Within ML-r2SCAN+rVV10, amorphous Ni71Hf17La7Sc5 oxide (remark: a learned potential made the glass) is found to have an elastic modulus (E) of 111 GPa. amorphous HfO₂–TiO₂–ZrO₂ (45 mol% HfO₂, 35 mol% TiO₂, 20 mol% ZrO₂) was studied in ML-r2SCAN+rVV10 (remark: a learned potential made the glass), where its elastic modulus (E) equals 138 GPa. Within ML-r2SCAN+rVV10, amorphous Ge54In28Zn9Ni9 oxide (remark: a learned potential made the glass) is found to have an elastic modulus (E) of 83 GPa. Within ML-r2SCAN, amorphous Fe₅₉Ta₂₆W₁₅ (at.%) (remark: a learned potential made the glass; the modulus is about 15% above a fully relaxed glass's) is found to have an elastic modulus (E) of 160 GPa. Within ML-r2SCAN, amorphous Al₄₅Ni₃₂Sr₁₅B₈ (at.%) (remark: a learned potential made the glass; the modulus is about 15% above a fully relaxed glass's) is found to have an elastic modulus (E) of 75 GPa. amorphous La51Si28Ti21 oxide was studied in ML-r2SCAN+rVV10 (remark: a learned potential made the glass), where its elastic modulus (E) equals 83 GPa. amorphous In53Ge47 oxide was studied in ML-r2SCAN+rVV10 (remark: a learned potential made the glass), where its elastic modulus (E) equals 92 GPa. Within ML-r2SCAN+rVV10, amorphous In₂₉Sb₁₈Te₂₆Se₂₇ (at.%) (remark: a learned potential made the glass) is found to have an elastic modulus (E) of 27.9 GPa.